About these data: all values are estimated by a machine-learned model of the named method and are neither calculated nor measured. Some random noise has been added.

The best-site segregation energy (interface minus semiconductor interior) obtained with surrogate r²SCAN for B on the Si sublattice located at the Si(111)/Ta3Sn (relaxed from COD 4123983) boundary (remark: an idealized interface) is -1.52 eV.
With surrogate HSE06, the pair binding energy for neutral defects (isolated defects minus complex) for a defect pair of a W interstitial and an Ag interstitial in cubic BAs (F4̄3m) is about 1.0 eV.
Surrogate r²SCAN interfacial segregation energy (energy at the preferred interface site, taking the semiconductor interior as zero) for Te substituting for Si sitting between the a-Al2Hf2O7 film and the Si(100) surface (remark: an idealized interface; a learned potential made the glass): -1.09 eV.
For reference, the surrogate HSE06 binding energy (positive if they attract) (between neutral defects) for the F_Si-Ba_Si complex in zincblende Si0.5Ge0.5 (an ordered alloy) is about 2.8 eV.
For the complex formed when an extra Fe atom between lattice sites joins a dopant-vacancy complex of composition S3V in elemental silicon-I (remark: all defects neutral), the surrogate HSE06 incremental interstitial binding energy is about 1.37 eV.
The short answer is that the surrogate HSE06 pairing energy for neutral pair from neutral constituents (positive = bound) for a nearest-neighbor Al$_{i}$–Cr$_{i}$ pair in alpha-Al$_2$O$_3$ is -1.00 eV.
The pair binding energy (positive = bound) for neutral defects that surrogate HSE06 assigns to the molybdenum-nickel pair (Mo_W–Ni_i) in 2H-WS2 (P6_3/mmc) is 1.45 eV.
Checked the surrogate r²SCAN segregation energy (best interface site versus semiconductor bulk, negative values favour pile-up) for Nb3Au2 on SiGe(110) with the Fe interstitial at the interface (remark: an idealized interface) and got -2.8 eV.
Modelling the vanadium interstitial at the Ti3Pt5/Si(111) interface (remark: an idealized interface) with surrogate r²SCAN, one finds that the minimum segregation energy (interface minus semiconductor interior, at the most favourable site) is about -2.1 eV.
Turning to the TiN(001)/NbB(010) (CrB type) interface after the addition of a sheet density of 6.0e14 O atoms per cm² (remark: this method has passed no lab check, and failed one on pairs that react), the surrogate r2SCAN+rVV10 relaxed separation work amounts to 1.7 J/m^2.
For interstitial Ag next to interstitial Cu in ZrSiO4 (I41/amd), the complex binding energy (isolated defects minus complex) for neutral defects expected from surrogate HSE06 is 0.0 eV.
